ordered InSe₀.₇₅Te₀.₂₅ in Cmmm, orthorhombic, (201) facet
functional: an ML model of the study of adsorption in HSE06+D4 (starting from r²SCAN's structures)
ΔE_ads(CO) at the HSE06-D4 level: -0.25 eV

AgHg2AlS4 in I-4
functional: ML-HSE
estimated band gap: 1.53 eV